Calculated results with some random noise added

[approximate r2SCAN] CaF2 (Fm-3m), diffusing Zn interstitials with charge 0, fluorite-type: migration barrier (in all three dimensions) = 0.81 eV